Machine-learning estimates, not calculations

ML-HSE06 hybrid DFT run on c-In2O3, (Al_In–Be_In) defect complex finished: association energy for Al_In^0 + Be_In^- → (Al_In-Be_In)^- (positive = bound) = -0.04 eV
ML-HSE06 hybrid DFT run on wurtzite AlN [No. 186], (B_Al–O_N) defect complex finished: association energy for Fermi energy at the conduction band edge (positive = bound) = 0.9 eV
estimated HSE06 hybrid DFT run on zinc-blende AlAs, (Ge_Al–V_Al) defect complex finished: association energy for Fermi energy at the conduction band edge (positive = bound) = 1.12 eV
ML-predicted HSE06 hybrid DFT run on diamond cubic Si [Fd-3m], Sn on Si's site next to interstitial Be finished: association energy for Fermi energy at mid-gap (positive = bound) = 0.24 eV
ML-HSE06 hybrid DFT run on wurtzite OZn, (Sn_Zn–C_i) defect complex finished: association energy for Fermi energy at the valence band edge (positive = bound) = -1.95 eV
estimated HSE06 hybrid DFT run on α-quartz SiO2 [P3221], interstitial F next to interstitial Li finished: association energy for neutral defects (positive = bound) = 6.88 eV
ML-HSE06 hybrid DFT run on HfO2 [Pca21], C on O's site next to P on Hf's site finished: association energy for C_O^6+ + P_Hf^+ → (C_O-P_Hf)^7+ (positive = bound) = 0.32 eV
surrogate HSE06 hybrid DFT run on 4H-CSi [No. 186], (F_i–Na_i) defect complex finished: association energy for F_i^+ + Na_i^+ → (F_i-Na_i)^2+ (positive = bound) = 0.13 eV